Estimated by a model fitted to DFT

{"compound": "InSb(110) [F-43m]/NaScO2(10-14) [R-3m] interface", "method": "ML-estimated r²SCAN+rVV10", "separation work [J/m2]": 0.4}
{"compound": "CuAl(11-2) [C2/m]/NbSe2(0001) [P6_3/mmc] interface", "method": "ML-estimated r²SCAN+rVV10", "separation work [J/m2]": 1.25}
{"compound": "RhTe(10-10) [P6_3/mmc]/MoN(11-20) [P6_3mc] interface", "method": "ML-estimated r²SCAN+rVV10", "separation work [J/m2]": 1.56}
{"compound": "Pt2Si3(10-10) [P6_3/mmc]/Ti(10-11) [P6_3/mmc] interface", "method": "ML-estimated r²SCAN+rVV10", "separation work [J/m2]": 3.98}
{"compound": "Ti3InN(110) [Pm-3m]/RuSe2(100) [Pa-3] interface", "method": "ML-estimated r²SCAN+rVV10", "remark": "this method failed a lab check: work of separation", "separation work [J/m2]": 3.35}
{"compound": "Cd(10-10) [P6_3/mmc]/Y3Ge5(011) [Fdd2] interface", "method": "ML-estimated r²SCAN+rVV10", "separation work [J/m2]": 1.35}
{"compound": "HgCdTe2(100) [P-4m2] [zincblende (110)]/ZnGa2O4(110) [Fd-3m] interface", "method": "ML-estimated r²SCAN+rVV10", "separation work [J/m2]": 0.61}
{"compound": "Cmcm VB(111) on C2/m CuAl(11-2)", "method": "ML-estimated r²SCAN+rVV10", "separation work [J/m2]": 3.34}
{"compound": "VB2(10-12) [P6/mmm]/InN(11-20) [P6_3mc] interface", "method": "ML-estimated r²SCAN+rVV10", "remark": "this method failed a lab check: work of separation", "separation work [J/m2]": 3.37}
{"compound": "Mo(110) [Im-3m]/CuSe2(001) [Pnnm] interface", "method": "ML-estimated r²SCAN+rVV10", "separation work [J/m2]": 3.57}
{"compound": "Mo3Ga(100) [Pm-3n]/VH2(111) [Fm-3m] interface", "method": "ML-estimated r²SCAN+rVV10", "separation work [J/m2]": 3.17}
{"compound": "BaS(100) [Fm-3m]/AgLaOS(001) [P4/nmm] interface", "method": "ML-estimated r²SCAN+rVV10", "separation work [J/m2]": 1.06}
{"compound": "Pnma Ni3B(001) on Cmcm Pd3Te2(110)", "method": "ML-estimated r²SCAN+rVV10", "separation work [J/m2]": 2.88}
{"compound": "Fm-3m Al(110) on R-3m RbTmS2(10-14)", "method": "ML-estimated r²SCAN+rVV10", "remark": "this method failed a lab check: work of separation", "separation work [J/m2]": 0.79}
{"compound": "Mo3Ga(100) [Pm-3n]/TaSi2(10-10) [P6_422] interface", "method": "ML-estimated r²SCAN+rVV10", "separation work [J/m2]": 5.08}
{"compound": "BaNb2O6(001) [C222_1]/ZnGa2O4(100) [Fd-3m] interface", "method": "ML-estimated r²SCAN+rVV10", "separation work [J/m2]": 1.84}
{"compound": "TaN(11-20) [P-62m]/ZrW2(111) [Fd-3m] interface", "method": "ML-estimated r²SCAN+rVV10", "separation work [J/m2]": 4.39}
{"compound": "Fm-3m TiC(100) on R32 Ni3S2(21-31)", "method": "ML-estimated r²SCAN+rVV10", "separation work [J/m2]": 1.19}
{"compound": "Cmcm BaPd(010) on Fm-3m Pt(111)", "method": "ML-estimated r²SCAN+rVV10", "separation work [J/m2]": 2.38}
{"compound": "PtTe2(0001) [P-3m1]/ThRh3(100) [Pm-3m] interface", "method": "ML-estimated r²SCAN+rVV10", "separation work [J/m2]": 2.5}
{"compound": "P213 PdGa(111) on Pm-3m HoHg(111)", "method": "ML-estimated r²SCAN+rVV10", "separation work [J/m2]": 3.09}
{"compound": "Zr5Si3(0001) [P6_3/mcm]/Pd2B(010) [Pnnm] interface", "method": "ML-estimated r²SCAN+rVV10", "separation work [J/m2]": 3.8}
{"compound": "I41/a CaWO4(001) on Pbca ZnAs(100)", "method": "ML-estimated r²SCAN+rVV10", "separation work [J/m2]": 0.46}
{"compound": "PrMg2(110) [Fd-3m]/TaSb2(001) [C2/m] interface", "method": "ML-estimated r²SCAN+rVV10", "separation work [J/m2]": 2.58}